Machine-learning estimates, not calculations

Calculations on the rhombohedral RbNdO2(0001)/tetragonal HfO2(101) interface with ML-r²SCAN+rVV10 yield a work of separation of 0.51 J/m².
With ML-r²SCAN+rVV10, we obtain for the cubic YZn(100)/cubic GaAs(110) interface (remark: this method failed a lab check: work of separation) a work of separation of 2.19 J/m².